Surrogate-model predictions

- P63/m Nb3S4(10-10) on Im-3m Na(110): estimated r²SCAN+rVV10 work per unit area to separate the interface into two free surfaces 1.2 J m-2
- PrOI(001) covered by Co₂FeAl(100): estimated r²SCAN+rVV10 (remark: this method failed a lab check: work of separation) work per unit area to separate the interface into two free surfaces 0.8 J m-2
- Mo₃B₂(110) covered by LiTl(111): estimated r²SCAN+rVV10 work per unit area to separate the interface into two free surfaces 2.6 J m-2
- C2/c GdNbO4(110) on Fm-3m NaI(100): estimated r²SCAN+rVV10 work per unit area to separate the interface into two free surfaces 0.5 J m-2
- Fm-3m ThSe(100) on F-43m NiMnSb(110): estimated r²SCAN+rVV10 work per unit area to separate the interface into two free surfaces 1.8 J m-2
- YGe(010) covered by CaAg(111): estimated r²SCAN+rVV10 work per unit area to separate the interface into two free surfaces 1.6 J m-2
- YOF(0001) covered by HfN(100): estimated r²SCAN+rVV10 (remark: this method failed a lab check: work of separation) work per unit area to separate the interface into two free surfaces 1.2 J m-2
- Ca(111)–Zr-ended SrZrO₃(010) interface: estimated r²SCAN+rVV10 (remark: this method failed a lab check: a work of adhesion's change between two substrates) reversible work per unit area to separate the interface into two free surfaces 1.2 J m-2
- hexagonal YSi₂(11-20) covered by Ir₄Si₅(001): estimated r²SCAN+rVV10 work per unit area to separate the interface into two free surfaces 2.3 J m-2
- Pna21 CdP2(100) on Fm-3m NaF(100): estimated r²SCAN+rVV10 work per unit area to separate the interface into two free surfaces 0.3 J m-2
- Fm-3m HfN(100) on Fm-3m CoSi2(111): estimated r²SCAN+rVV10 work per unit area to separate the interface into two free surfaces 2.6 J m-2
- Ba₄Sb₂O(001) covered by t-ZrO₂(100): estimated r²SCAN+rVV10 work per unit area to separate the interface into two free surfaces 1.2 J m-2